Estimates, from a fitted model

Columns: ML-estimated band gap E_g [electronvolts]; ML-estimated Debye temperature θ_D [K]
Al0.01In0.0796Ga0.9154Se0.995, 2.0 210
In3AlAs4, 0.9 270
Pb0.8Fe0.2Se, 0.54 160
NaCaB5O9, 5.4 510
W3N2O14, 3.2 270
Co0.51Cu0.49Cr2S4, 0.76 380
SnGeSe4, 2.0 180
POsS0.97Se0.03, 1.4 490
Rb2Zn3Te4, 2.6 160
GeS0.72Se0.28, 1.4 250
Cd2SiF8, 7.3 320
Sn0.1Ca0.9S, 3.5 400
MgCu2SnSe4, 1.2 240
BaSe0.75S0.25O4, 5.4 280
Sr5Li0.12Zn2B4O11.88F2, 5.4 400
InP0.6Sb0.4, 0.60 250
YAgTl2Se6, 1.1 160
V0.98Mo0.02I, 1.7 170
SrAl0.4Ga1.6Te4, 1.2 180
Cs2SnI5.91Br0.09, 1.3 99
GaTbS3, 2.6 290
Sn3CdNa2Se8, 1.9 160
AsInTe2.98Se0.02O9, 4.0 270
Mg6Se5O, 4.2 370